Estimated by a model fitted to DFT

* tetragonal Hf3Ge2(111)/cubic LuMg(100): surrogate r2SCAN+rVV10 work of separation W_sep 2.95 J/m2
* cubic niobium-germanium(111)/tetragonal iron platinum (100): surrogate r2SCAN+rVV10 work of separation W_sep 4.76 J/m2
* rhodium(111) in contact with WSi-terminated pentatungsten trisilicide (110): surrogate r2SCAN+rVV10 (remark: this method has passed no lab check, and failed one on pairs that react) work of separation W_sep 5.23 J/m2
* P63/mmc Tc(10-10) on Cmcm NiB(111): surrogate r2SCAN+rVV10 work of separation W_sep 4.39 J/m2
* hexagonal beryllium(10-10)/cubic rubidium chloride (100): surrogate r2SCAN+rVV10 (remark: this method failed a lab check: work of separation) work of separation W_sep 0.35 J/m2
* zinc(0001) in contact with lanthanum phosphate (001): surrogate r2SCAN+rVV10 (remark: this method failed a lab check: a work of adhesion's change between two substrates) work of separation W_sep 0.45 J/m2
* hexagonal tungsten mononitride (10-10)/tetragonal V3S(100): surrogate r2SCAN+rVV10 work of separation W_sep 3.1 J/m2
* hexagonal niobium nitride (10-11)/hexagonal boron nitride (0001): surrogate r2SCAN+rVV10 (remark: this method failed a lab check: work of separation) work of separation W_sep 0.91 J/m2
* hexagonal beryllium oxide (11-20)/cubic rubidium bromide (110): surrogate r2SCAN+rVV10 work of separation W_sep 0.32 J/m2
* Pm-3m Ba3SnO(100) on I4/mmm Sr3Ti2O7(001): surrogate r2SCAN+rVV10 (remark: this method failed a lab check: work of separation) work of separation W_sep 1.24 J/m2
* tetragonal pentatantalum trisilicide (110)/tetragonal Nb5Ge3(110): surrogate r2SCAN+rVV10 work of separation W_sep 5.89 J/m2
* Fd-3m LiGa(111) on I4/mmm TaNi2(001): surrogate r2SCAN+rVV10 work of separation W_sep 2.71 J/m2
* tetragonal tungsten disilicide (101)/hexagonal SrPd5(10-10): surrogate r2SCAN+rVV10 work of separation W_sep 3.96 J/m2
* tetragonal trinickel phosphide (110)/cubic silver(100): surrogate r2SCAN+rVV10 work of separation W_sep 2.06 J/m2
* cubic lithium(100)/orthorhombic hafnium monosilicide (210): surrogate r2SCAN+rVV10 work of separation W_sep 1.58 J/m2
* cubic Cu15Si4(100)/tetragonal CoPt(001): surrogate r2SCAN+rVV10 work of separation W_sep 4.33 J/m2
* ruthenium aluminide (110) in contact with sodium fluoride (001): surrogate r2SCAN+rVV10 (remark: this method failed a lab check: a work of adhesion's change between two substrates) work of separation W_sep 0.36 J/m2
* Os(0001) on NbN(001) (rock salt structure): surrogate r2SCAN+rVV10 (remark: this method has passed no lab check, and failed one on pairs that react) work of separation W_sep 3.81 J/m2
* ruthenium(0001) in contact with yttrium diboride (10−11): surrogate r2SCAN+rVV10 (remark: this method has passed no lab check, and failed one on pairs that react) work of separation W_sep 3.93 J/m2
* cubic ytterbium(111)/hexagonal YCu5(0001): surrogate r2SCAN+rVV10 work of separation W_sep 2.42 J/m2
* hexagonal palladium silicide (0001)/monoclinic lutetium niobate (22-1): surrogate r2SCAN+rVV10 (remark: this method failed a lab check: work of separation) work of separation W_sep 1.03 J/m2
* cubic yttrium phosphide (100)/hexagonal molybdenum monocarbide (11-20): surrogate r2SCAN+rVV10 work of separation W_sep 2.08 J/m2
* cubic cobalt(110)/cubic carbon(111): surrogate r2SCAN+rVV10 (remark: this method failed a lab check: work of separation) work of separation W_sep 4.21 J/m2
* titanium aluminide (101) in contact with corundum-structured gallium oxide (11−20): surrogate r2SCAN+rVV10 (remark: this method failed a lab check: a work of adhesion's change between two substrates) work of separation W_sep 2.62 J/m2